{"compound": "AsSbTeSe glass (atomic ratio As:Sb:Te:Se = 21:16:22:41)", "method": "an ML model of a learned potential", "density [g cm⁻³]": 5.00}
{"compound": "GaGeAsTe glass (atomic ratio Ga:Ge:As:Te = 10:12:14:64)", "method": "an ML model of a learned potential", "density [g cm⁻³]": 5.29}
{"compound": "GeSbS glass (atomic ratio Ge:Sb:S = 19:19:62)", "method": "an ML model of a learned potential", "density [g cm⁻³]": 3.26}
{"compound": "Sr21.6Al12.5Si6La3O56.9 glass", "method": "an ML model of a learned potential", "density [g cm⁻³]": 3.95}
{"compound": "Si28.3Mg8.4Sr3.2O43.9N16.2 glass", "method": "an ML model of a learned potential", "density [g cm⁻³]": 2.82}
{"compound": "Si32.4Mg1.4O66.2 glass", "method": "an ML model of a learned potential", "density [g cm⁻³]": 2.19}
{"compound": "GeSiTe glass (atomic ratio Ge:Si:Te = 6:30:64)", "method": "an ML model of a learned potential", "density [g cm⁻³]": 4.31}
{"compound": "amorphous Al47Si44Ta9 oxynitride with 30% N", "method": "an ML model of a learned potential", "density [g cm⁻³]": 3.40}
{"compound": "amorphous La44Sb34Al22 oxide", "method": "an ML model of a learned potential", "density [g cm⁻³]": 5.08}
{"compound": "Si31.5Al6O43.8N18.8 glass", "method": "an ML model of a learned potential", "density [g cm⁻³]": 2.59}
{"compound": "Al28.8Si12.9O36.7N21.6 glass", "method": "an ML model of a learned potential", "density [g cm⁻³]": 2.91}
{"compound": "InSbTeSe glass (atomic ratio In:Sb:Te:Se = 14:12:41:33)", "method": "an ML model of a learned potential", "density [g cm⁻³]": 5.52}
{"compound": "GaAsSeS glass (atomic ratio Ga:As:Se:S = 4:34:56:6)", "method": "an ML model of a learned potential", "density [g cm⁻³]": 4.19}
{"compound": "Sc36.7Ta3.8Sr2.1O38.4N18.9 glass", "method": "an ML model of a learned potential", "density [g cm⁻³]": 4.44}
{"compound": "Si23.2Sc11.4Ti3.4O45.2N16.7 glass", "method": "an ML model of a learned potential", "density [g cm⁻³]": 2.98}
{"compound": "Si29.9Sc8.9O37.3N23.9 glass", "method": "an ML model of a learned potential", "density [g cm⁻³]": 2.88}
{"compound": "amorphous Ta60Al25Si15 oxide", "method": "an ML model of a learned potential", "density [g cm⁻³]": 5.31}
{"compound": "Sc15.4Si13.4Al6.3Ti4.3O45.4N15.1 glass", "method": "an ML model of a learned potential", "density [g cm⁻³]": 3.28}
{"compound": "Si25.8La6.5Ti2.1O65.6 glass", "method": "an ML model of a learned potential", "density [g cm⁻³]": 3.02}
{"compound": "Si22.8Al13.9Sr1.9O47.2N14.1 glass", "method": "an ML model of a learned potential", "density [g cm⁻³]": 2.76}
{"compound": "Ge27.2Ta6O61.4N5.3 glass", "method": "an ML model of a learned potential", "density [g cm⁻³]": 4.12}
{"compound": "SiAsSeS glass (atomic ratio Si:As:Se:S = 8:32:32:28)", "method": "an ML model of a learned potential", "density [g cm⁻³]": 3.37}
{"compound": "GaGeAsSe glass (atomic ratio Ga:Ge:As:Se = 15:28:26:31)", "method": "an ML model of a learned potential", "density [g cm⁻³]": 4.78}
{"compound": "Si26.4Y6.8Al2.5O59.1N5.1 glass", "method": "an ML model of a learned potential", "density [g cm⁻³]": 2.89}
{"compound": "amorphous Si95Mg5 oxynitride with 9% N", "method": "an ML model of a learned potential", "density [g cm⁻³]": 2.31}
{"compound": "amorphous Sb55La31Y14 oxynitride with 37% N", "method": "an ML model of a learned potential", "density [g cm⁻³]": 5.45}
{"compound": "Si19.4La14Sr4.9Ti2.9O35.3N23.5 glass", "method": "an ML model of a learned potential", "density [g cm⁻³]": 4.50}
{"compound": "AsSe glass (atomic ratio As:Se = 36:64)", "method": "an ML model of a learned potential", "density [g cm⁻³]": 4.23}
{"compound": "a-Ge0.49Al0.36La0.15O1.544N0.134", "method": "an ML model of a learned potential", "density [g cm⁻³]": 3.98}
{"compound": "amorphous Si80Sc20 oxynitride with 17% N", "method": "an ML model of a learned potential", "density [g cm⁻³]": 2.62}
{"compound": "amorphous Al53Ta28Si19 oxide", "method": "an ML model of a learned potential", "density [g cm⁻³]": 4.26}
{"compound": "amorphous Sb61Ta34Ti5 oxide", "method": "an ML model of a learned potential", "density [g cm⁻³]": 5.21}